Formula & Space group & System & Functional & Remark & Result \\
\hline
orthorhombic TaOCl$_{2}$ & Pmmn & - & ML-HSE06 & - & estimated bandgap 1.83 eV \\
amorphous Hf75Mg13Zr7Si5 oxide & - & - & ML-r²SCAN+rVV10 & a learned potential made the glass & E-modulus 144 GPa \\
tetragonal Ba$_{2}$SnO$_{4}$ (001) with a CrB-type TaB (001) overlayer & - & - & ML-r²SCAN+rVV10 & this method failed a lab check & work of separation (WoS) 1.48 J/m^2 \\
amorphous La0.8P0.2O1.7 on GaSb & - & - & ML-r²SCAN with hybrid band edges & a learned potential made the glass; this method failed a lab check & electron injection barrier 2.76 eV \\
Ti4CuGa3 & P4/mmm & - & ML-r2SCAN & - & estimated bandgap 0.00 eV \\
tetragonal Ba$_{2}$OTe (001)/cubic ZnS (110) heterointerface & - & - & ML-r²SCAN+rVV10 with HSE06 band edges & - & valence-band offset (film minus the substrate) 1.17 eV \\
orthorhombic C$_{9}$H$_{9}$BrO & Fdd2 & - & ML-r²SCAN+rVV10 & - & effective mass of electrons 4.9 m_0 \\
Y3TaO7 & P-1 & neutral O vacancy, O-rich & ML-r2SCAN & - & energy of formation 6.47 eV \\
cubic Zr$_{3}$Ni$_{6}$Fe$_{2}$ & Im$\bar{3}$m & - & ML-r2SCAN & - & bulk modulus 164 GPa \\
orthorhombic Sr$_{2}$Pt$_{2}$In & Immm & - & ML-r2SCAN & - & estimated bandgap 0.00 eV \\
cubic MgS (100) with a tetragonal Nb$_{5}$Te$_{4}$ (110) overlayer & - & - & ML-r²SCAN+rVV10 & this method failed a lab check & work of separation (WoS) 0.35 J/m^2 \\
KLaMg2Te2S2 & P-3m1 & (01-12) surface & ML-r²SCAN+rVV10 & - & γ$_{surf}$ 0.46 J/m^2 \\
tetragonal HgAu$_{2}$S$_{4}$ & I$\bar{4}$ & - & ML-r²SCAN, averaged at 300 K, over all directions & - & average effective mass of holes 1.41 m_0 \\
interface between PtBi and ZnO (10$\bar{1}$0) & - & - & ML-r2SCAN & - & interfacial energy σ 1.05 J/m^2 \\
Si/In0.1875Al0.8125P on Si0.75Ge0.25(001) & - & - & ML-HSE06 + spin-orbit coupling & this method failed a lab check & conduction-band offset (second layer minus the first layer) 0.24 eV \\
hexagonal La$_{3}$BeAlS$_{7}$ & P6$_{3}$ & point defect La$_\text{Al}$, defect formation energy minimized over growth conditions & ML-r²SCAN with HSE06 band edges & further charges may be stable & defect formation energy E^f for a mid-gap Fermi level 1.79 eV \\
amorphous Si50Mg35Sr15 oxide & - & - & ML-r2SCAN & a learned potential made the glass & estimated band gap (tail states included) 4.32 eV \\
CsClO4 & P21 & (021) surface & ML-r2SCAN & - & E$_{vac}$ − E$_{VBM}$ 7.16 eV \\
As$_{19}$Te$_{24}$Se$_{57}$ glass (at.%) & - & - & ML-r²SCAN+rVV10 & a learned potential made the glass & E-modulus 15.4 GPa \\
a-Hf$_{0.8}$B$_{0.2}$O$_{1.9}$ gate dielectric on GaN & - & - & ML-r²SCAN with hybrid band edges & a learned potential made the glass; this method failed a lab check & electron injection barrier 2.20 eV \\
BaMnN2 & I4/mmm & (105) surface & ML-r²SCAN+rVV10 & - & work function φ 2.44 eV \\
cubic Tl$_{2}$CdNiF$_{6}$ & Fm$\bar{3}$m & - & ML-r²SCAN+U & - & bulk modulus 79 GPa \\
orthorhombic CuZnAl$_{2}$GeAs$_{3}$S$_{2}$ & C222 & - & ML-r2SCAN & - & bulk modulus 76 GPa \\
orthorhombic In$_{3}$IrO(010) slab & Cmcm & - & ML-r²SCAN+rVV10 & - & γ$_{surf}$ 0.89 J/m^2 \\